Surrogate-model predictions

When the Sb-S pair (Sb_Si–S_O) in zircon (ZrSiO4) is calculated with ML-predicted HSE06, the Eb (neutral defects, isolated defects minus complex) is 0.65 eV.
When the W-C pair (W_Hf–C_O) in polar orthorhombic HfO2 [Pca21] is calculated with ML-estimated HSE06, the Eb ((C_O–W_Hf)′′′′ from C_O′′ + W_Hf′′, isolated defects minus complex) is 0.16 eV.
When the Zn-In pair (Zn_Al–In_Al) in wurtzite AlN is calculated with surrogate HSE06, the Eb (neutral defects, isolated defects minus complex) is 0.03 eV.
We ran ML-estimated HSE06 on the Zr-P pair (Zr_Si–P_Si) in beta-Si3N4 [P63/m] and found that its Eb ((P_Si–Zr_Si)′′′ from P_Si′ + Zr_Si′′, isolated defects minus complex) is 0.91 eV.
When interstitial K next to interstitial Li in wurtzite GaN [P63mc] is calculated with surrogate HSE06, the Eb (EF at the VBM, isolated defects minus complex) is -0.28 eV.
When the Sb-As pair (Sb_Si–As_Si) in 4H-SiC is calculated with ML-predicted HSE06, the Eb (neutral defects, isolated defects minus complex) is -0.06 eV.
We ran ML-estimated HSE06 on the vacancy-Ge pair (V_Hf–Ge_Hf) in zircon-type HfSiO4 and found that its Eb ((Ge_Hf–V_Hf)^•• from Ge_Hf^× + V_Hf^••, isolated defects minus complex) is 0.1 eV.
We ran ML-HSE06 on the Si-Fe pair (Si_i–Fe_i) in diamond cubic Si and found that its Eb ((Fe_i–Si_i)^× from Fe_i^× + Si_i^×, isolated defects minus complex) is 1.55 eV.
When the K-Ta pair (K_i–Ta_Hf) in ordered Hf0.5Zr0.5O2 [Pc] (ordered mixed crystal) is calculated with surrogate HSE06, the Eb ((Ta_Hf–K_i)^× from Ta_Hf′ + K_i^•, isolated defects minus complex) is 0.51 eV.
We ran ML-predicted HSE06 on the Nb-Li pair (Nb_Ga–Li_Zn) in InGaZnO4 [P2/m] (ordered mixed crystal) and found that its Eb ((Li_Zn–Nb_Ga)^• from Li_Zn′ + Nb_Ga^••, isolated defects minus complex) is 0.88 eV.
When the Sr-Br pair (Sr_Ga–Br_O) in monoclinic Ga2O3 is calculated with ML-predicted HSE06, the Eb (Fermi level at the host's own trapped hole's level, isolated defects minus complex) is 0.25 eV.
When La on Sc's site next to O on Sc's site in cubic Sc2O3 [Ia-3] is calculated with estimated HSE06, the Eb ((La_Sc–O_Sc)^• from La_Sc^× + O_Sc^•, isolated defects minus complex) is 0.79 eV.